Surrogate-model predictions for possibly hypothetical materials (not simulated directly).

Formula  Space group  System  Functional  Remark  Result
SrAg2Ge3S6  C2/m, #12  -  ML-r²SCAN  -  mh* 0.67 m₀
Ba2GaO3  P-31m, #162  -  ML-r²SCAN  without LO-TO splitting  top zone-centre optical mode 655 1/cm
LaB6 on Ga2AsP(110)  -  -  ML-r²SCAN  -  interfacial energy 1.31 J/m²
Li2TlCa4InO8  I4mm, #107  F incorporated on the O sublattice (F_O)  ML-HSE06  further charges may be stable  (0/−1) defect level above the top of the valence band 2.06 eV
ScNiSb  F-43m, #216  Te incorporated on the Sb sublattice (Te_Sb)  ML-r2SCAN+rVV10 with HSE06 band edges  further charges may be stable  (+1/0) defect level above the top of the valence band 0.33 eV
TaAl9Ga4O22  Cc, #9  -  ML-r²SCAN  -  E_form -2.94 eV per atom
AuIn3Sn2S8  R3m, #160  -  ML-PBEsol  -  shear modulus 15.7 GPa
bilayer La2PGe2  -  -  ML-r2SCAN+rVV10  this method failed a lab check  work of adhesion 0.351 J/m²
Cr in Ag at 550 K  -  -  ML-r²SCAN  -  grain-boundary segregation free energy ΔG_seg -0.04 eV
Hf3Re10P20  Pmma, #51  -  ML-r²SCAN  -  bulk modulus 190 GPa
Zn2OSe  I-42d, #122  -  ML-r²SCAN  -  mh* 0.95 m₀
BaAgP  P213, #198  -  ML-r2SCAN+rVV10  -  bulk modulus 55 GPa
Cu2Ti3O8  C2/m, #12  -  ML-PBE0  -  total (electronic + ionic) dielectric constant 48.0
amorphous Ta21Zr7Ge11Se61 (at.%)  -  -  ML-r²SCAN  a learned potential made the glass  zero-frequency dielectric constant 16.2
AlMo4RhO15  I41md, #109  -  ML-r²SCAN  -  E_form -2.00 eV per atom
cubic ordered ZnTe0.875S0.125  No. 216  K replacing Zn, in the growth that favours it most  ML-r2SCAN+rVV10 with HSE06 band edges  further charges may be stable  defect formation energy E^f for a mid-gap Fermi level 1.61 eV
In0.5Al0.25Ga0.25P/In0.9375Ga0.0625As0.5625P0.4375 heterojunction, coherently strained to (001)-oriented GaP  -  -  ML-HSE06 + SOC  this method failed a lab check  conduction band offset (In0.9375Ga0.0625As0.5625P0.4375 relative to In0.5Al0.25Ga0.25P) -0.54 eV
K3Rh3NpS8  R-3m, #166  -  ML-r²SCAN  -  average electron effective mass 0.81 m₀
Ag2GaSiTe4  I-42m, #121  -  ML-r2SCAN+rVV10  -  shear modulus 12.0 GPa
amorphous (MgO)0.623(HfO2)0.284(La2O3)0.093  -  -  ML-r2SCAN+rVV10  a learned potential made the glass  Young's modulus (Y) 118 GPa
Pmmn Ag3Sn(100) on F-43m CdSe(110), fit 2  -  -  ML-r2SCAN+rVV10  this method failed a lab check  interfacial work of separation 0.69 J/m²
Be2Si2As3P  C2, #5  Ni incorporated on the Si sublattice (Ni_Si)  ML-DD-RSH-CAM  further charges may be stable  (0/−1) defect level above the top of the valence band 0.46 eV
Y6NiB8Rh2C8  F-43m, #216  -  ML-r²SCAN  -  shear modulus 107 GPa
Ba8NbP3Cl4O16  P21/c  -  ML-HSE06  -  optical permittivity ε_opt 2.98